Learned estimates of DFT results

Within ML-r²SCAN+rVV10, a titanium aluminide (101)/tungsten trioxide (001) stack (remark: this method failed a lab check) is found to have a work of interfacial separation per unit area of 2.30 J/m^2.